ordered In$_{1.5}$Ga$_{0.5}$O$_3$ (Pm, no. 6) / ML-r2SCAN meta-GGA / formation enthalpy: -1.87 eV per atom
V$_2$NiSe$_4$ (C2/m, no. 12) / ML-r2SCAN meta-GGA / formation enthalpy: -0.79 eV per atom